Values estimated by a neural network for real and hypothetical materials

| formula | symmetry | functional | plasma frequency [eV] |
|---|---|---|---|
| TiRh6Sb | Pbam | ML-DFT-r2SCAN | 3.65 |
| monoclinic La4Mn4Al4Cu3Sn2Pt3 | Cm, monoclinic | ML-DFT-r2SCAN | 2.11 |
| SrPtAs | P-6m2 | ML-DFT-r2SCAN | 5.05 |
| trigonal CoCrFe4 | P-3m1, trigonal | ML-DFT-r2SCAN | 4.32 |
| orthorhombic La2Pt3Ga | Pmm2, orthorhombic | ML-DFT-r2SCAN | 3.89 |
| Ho5Os2Te2 | Cmcm | ML-DFT-r2SCAN | 1.82 |
| rhombohedral Zr5Ru6Rh | R-3m, rhombohedral | ML-DFT-r2SCAN | 3.81 |
| tetragonal VZr2PtN | P4/mmm, tetragonal | ML-DFT-r2SCAN | 3.44 |